formula; symmetry; method; resistivity times mean free path along best axis [×10⁻¹⁶ Ω m²]
Na4KS3; No. 123; ML-r2SCAN meta-GGA; 34.7
Ga4Ag8Ba; No. 139; ML-r2SCAN meta-GGA; 14.3